# A fitted model's guesses for real and hypothetical materials

HfO2 with a crystalline WTiN2 metal gate, with 7 O/nm² at the interface; ML-r²SCAN (remark: a learned potential made the glass; this method failed a lab check); effective gate work function φ_m,eff: 5.4 eV
AlI3Cl6 (P-1); ML-HSE; estimated bandgap energy: 2.4 eV
ordered Al2Sn0.5Si0.5Te (P3m1); ML-r2SCAN+rVV10; estimated bandgap energy: 0.3 eV
α-ZrMo2O8, Mo-on-Zr antisite (Mo_Zr); ML-HSE (remark: further charges may be stable); (+/0) thermodynamic transition level above the valence band edge: 2.9 eV
Ge3As4 (P-43m); ML-r2SCANh; static dielectric constant: 16
(SnO2)0.71(Li2O)0.2(Al2O3)0.09 glass; ML-r2SCAN with HSE06's shift (remark: a learned potential made the glass; this method failed a lab check); estimated E_g (Tauc): 2.9 eV
Ti20Zr15Se65 glass; ML-r2SCAN with HSE06's shift (remark: a learned potential made the glass; this method failed a lab check); estimated E_g (Tauc): 1.8 eV
Pd2HfO5 (P-1), (131) facet, from the bulk band edges; ML-r²SCAN; ionization potential: 6.1 eV
GaAs0.375Sb0.625/In0.0625Al0.75Ga0.1875As on InAs0.3125P0.6875(110); ML-HSE06 + spin-orbit coupling (remark: this method failed a lab check); valence band lineup (first layer measured from the second layer): 0.7 eV
Sr3Pd5Al6 (Pmmn), (100) surface; ML-r2SCAN+rVV10; γ_surf: 1.1 J/m2
SiO2(100) (P41212)/rock-salt TbN(100); ML-r2SCAN+rVV10 with HSE06 band edges (remark: 4f levels left out); valence band lineup (film measured from the substrate): -3.2 eV
Ba3MgGa4Cu10 (P4/m); ML-r²SCAN; estimated bandgap energy: 0.0 eV
Ca6YFe(BO3)6 (P4/nmm); ML-HSE; clamped-ion dielectric permittivity ε(∞): 3.1
LuNbO4 (C2/c); ML-r2SCAN, quasi-harmonic to first order; mean linear thermal expansion coefficient at 300 K from r2SCAN: 9 10⁻⁶/K
CoGa3/AlN(000-1) interface; ML-r²SCAN; areal energy density of the interface: 1.8 J/m2
KTP-type KSnO(AsO4); ML-r²SCAN; estimated bandgap energy: 3.2 eV
Pb0.51La0.49O0.73N0.343 glass; ML-r2SCAN+rVV10 (remark: a learned potential made the glass); Young modulus: 48 GPa
ML ZrS3/RuAl(110); ML-r2SCAN+rVV10; energy per unit area to separate the interface into unrelaxed slabs: 3.3 J/m2
Tl4VF7 (C2/m); ML-r2SCAN+U; hole effective mass: 13 mₑ
Cs2BiGdI6 (Fm-3m), (110) facet; ML-r²SCAN; ionization potential: 5.2 eV
TmP (Fm-3m), (100) facet; ML-r2SCAN+rVV10; γ_surf: 1.0 J/m2
ScVAlC (P-3m1), (0001) facet; ML-RPBE; RPBE adsorption energy of H: -1.2 eV
TiPaBiO6 (P-1), (010) surface, from the bulk band edges; ML-HSE; ionization potential: 6.6 eV
β-Ga2O3/β-AlGaO3 heterostructure on a (−201) β-In2O3 substrate; an ML model of a dielectric-dependent hybrid + spin-orbit coupling (remark: this method failed a lab check); valence band lineup (first layer measured from the second layer): 0.1 eV